Surrogate-model predictions

monoclinic HfO2, single La atom replacing Hf and substitutional In on the Hf site side by side | surrogate HSE06 | binding energy for In_Hf(+1) + La_Hf(0) → In_Hf–La_Hf(+1) 1.25 eV